Estimated by a model fitted to DFT

Formula; Space group; System; Theory; Result
monoclinic zirconia; P2_1/c, no. 14; H in an interstitial position paired with Cu in an interstitial position (H_{i}–Cu_{i}); ML-HSE06; binding energy E_b for (Cu_{i}-H_{i})²⁺ from Cu_{i}¹⁺ + H_{i}¹⁺ (positive means attraction) 0.07 eV
lithium tantalate; R3c, no. 161; interstitial Co (Co_{i}) diffusion, rhombohedral, q=+1; ML-predicted r2SCAN; migration barrier 1.42 eV